These calculated values have been blurred a little, so none is exact

Calculations on a complex of B substituting for C and a P atom occupying a C site in 4H-SiC with approximate HSE06 yield a fixed-charge binding energy (q = 0) of 0.34 eV.
Calculations on a S atom occupying an O site next to a Cu interstitial in monoclinic HfO2 with approximate HSE06 (remark: the host may rearrange around S_O–Cu_i(+8); S_O–Cu_i(+8) may not be converged; the host may rearrange around S_O(+6); S_O(+6) may not be converged; a level of S_O–Cu_i may be missing) yield a binding energy of the pair in charge state +8 of -2.05 eV.
Calculations on C substituting for Ga in the first coordination shell of the As_N substitutional defect in wurtzite GaN with approximate HSE06 (remark: As_N–C_Ga can rearrange into a lower defect) yield a reaction energy gain for As_N(+1) + C_Ga(+2) → As_N–C_Ga(+3) of 1.59 eV.
Calculations on Hf substituting for Al with a single Hf atom replacing Al as its nearest neighbour in θ-Al2O3 with approximate HSE06 (remark: the host may rearrange around Hf_Al–Hf_Al(-2)) yield a binding energy of the -2 complex of 1.07 eV.
Calculations on N in place of one O atom next to a Cu_i interstitial in α-quartz SiO2 (space group P3221) with approximate HSE06 yield a transition level above valence band (+1/0) of 2.71 eV.